- Er₂MoO₆ (erbium molybdenum oxide) (space group C2/c): ML-HSE06 (remark: 4f levels left out) predicted band gap with spin-orbit coupling 3.34 eV
- Sr-Ag-In compound Sr₃Ag₂In (space group P4/mmm): ML-r2SCAN predicted band gap with spin-orbit coupling 0.00 eV
- Ca2MgZnBi4 (space group I-4m2): ML-r²SCAN+rVV10 predicted band gap with spin-orbit coupling 0.00 eV
- C₁₅H₁₈Cl₂O (space group C2): ML-HSE06 predicted band gap with spin-orbit coupling 4.70 eV
- Ti-Ru-Sn compound TiRuSn₆ (space group P4/mmm): ML-r2SCAN predicted band gap with spin-orbit coupling 0.00 eV
- TlNaFe₂Se₂S₂ (space group I4̄m2): ML-HSE06 predicted band gap with spin-orbit coupling 1.92 eV
- Hf₂Cr₂TaSb (hafnium chromium tantalum antimonide) (space group I4̄2d): ML-HSE06 predicted band gap with spin-orbit coupling 0.04 eV
- NiNb₈PTe₈ (space group P422): ML-r²SCAN+rVV10 predicted band gap with spin-orbit coupling 0.00 eV
- Ca-Au-Al compound CaAu₄Al₃ (space group P4/mmm): ML-r2SCAN predicted band gap with spin-orbit coupling 0.00 eV
- Y-Hf-Ta compound Y₃HfTa₈ (space group R3m): ML-r2SCAN predicted band gap with spin-orbit coupling 0.00 eV
- KV3O6(SeO3)2 (space group P63): ML-HSE06 predicted band gap with spin-orbit coupling 3.92 eV
- Cs2Pu2(PO4)F7 (space group P21/c): ML-r2SCAN predicted band gap with spin-orbit coupling 0.91 eV
- Hf-W-Sn compound Hf₃W₃Sn₂ (space group R32): ML-r2SCAN predicted band gap with spin-orbit coupling 0.00 eV
- FeZnAs4 (space group P21/c): ML-r2SCAN predicted band gap with spin-orbit coupling 0.05 eV
- CoTiTa₃O₁₁ (cobalt titanium tantalum oxide) (space group C2): ML-HSE06 predicted band gap with spin-orbit coupling 3.06 eV
- Sr₄Ca₃CdF₁₆ (strontium calcium cadmium fluoride) (space group Cmc2₁): ML-r²SCAN+U predicted band gap with spin-orbit coupling 6.16 eV